Machine-learning estimates, not calculations

Q: What does ML-predicted r2SCAN+rVV10 give for the GdScO3 (100)/SrSnO3 (001) interface?
A: The work of separation per unit area is 3 J/m².

Q: What does ML-predicted r2SCAN+rVV10 give for the SrPd2 (111)/K3P (10-10) interface (remark: this method failed a lab check: work of separation)?
A: The work of separation per unit area is 1.08 J/m².

Q: What does ML-predicted r2SCAN+rVV10 give for the FeSi-type CoSi (110)–Pd (001) interface (remark: this method has passed no lab check, and failed one on pairs that react)?
A: The interface separation energy is 3.92 J/m².

Task: estimate the ML-predicted r2SCAN+rVV10 result for P-6m2 WN(0001) on P3121 GeO2(10-11) (remark: this method failed a lab check: work of separation).
Answer: work of separation per unit area 2.7 J/m²